Rough figures, taken from calculations and perturbed at random.

For reference, the approximate r2SCAN meta-GGA ε(+/0) − Ev for the N-H pair (N_C–H_i) in diamond (C) is 0.63 eV.
Question: For C on O's site next to C on O's site in monoclinic HfO2 (P21/c) (remark: a level of C_O–C_O may be missing), what is the ε(+/0) − Ev in approximate HSE06 hybrid DFT? Answer: 3.8 eV.
For Si on B's site next to a vacancy of N in BN (F-43m), we find the approximate r2SCAN meta-GGA acceptor ionization energy (0/-) to be 3.4 eV.
Next is the vacancy-H pair (V_Zn–H_i) in B4 ZnO, where approximate HSE06 hybrid DFT puts the acceptor ionization energy (0/-) at 0.2 eV.
Checked the approximate PBE0 ε(4+/3+) − Ev for a N dopant on an O site in bixbyite In2O3 and got 1.18 eV.
For a system consisting of the C-P pair (C_Ge–P_Ge) in diamond-cubic Ge (Fd-3m), the approximate HSE06 hybrid DFT ε(+/0) − Ev is 0.3 eV.
When the C-O pair (C_B–O_N) in hexagonal BN is treated with approximate PBE0, the acceptor ionization energy (0/-) is 5.24 eV.
The table lists the approximate HSE06 hybrid DFT ε(2-/3-) − Ev for the Sc-vacancy pair (Sc_Si–V_Si) in 4H-SiC (P6_3mc) (remark: Sc_Si–v_Si(-2) can rearrange into a lower defect; Sc_Si–v_Si(-3) can rearrange into a lower defect; Sc_Si–v_Si can rearrange into a lower defect) as 2.5 eV.
Approximate PBE0 predicts the ε(2+/+) − Ev for Al on B's site next to B on N's site in h-BN (P63/mmc) to be 0.81 eV.
In the approximate PBE0 description of the Ge-Ti pair (Ge_Al–Ti_Al) in α-Al2O3 (R-3c) (remark: some electrons of Ge_Al–Ti_Al(-3) may be the host's own), the ε(3-/4-) − Ev is about 8.34 eV.
In approximate r2SCAN meta-GGA, the ε(0/2-) − Ev associated with the C-Hf pair (C_Al–Hf_Al) in alpha-Al2O3 (remark: C_Al–Hf_Al(0) has rearranged away from the named sites; C_Al–Hf_Al(-2) has rearranged away from the named sites) is about 4.80 eV.
